Approximate values from a learned model for real and hypothetical materials:

We ran ML-HSE06 + spin-orbit coupling on In0.3125Al0.6875As0.1875P0.8125/In0.1875Al0.6875Ga0.125P on In0.625Al0.375As(001) (remark: this method failed a lab check) and found that its valence band offset (In0.3125Al0.6875As0.1875P0.8125 relative to In0.1875Al0.6875Ga0.125P) is 0.00 eV.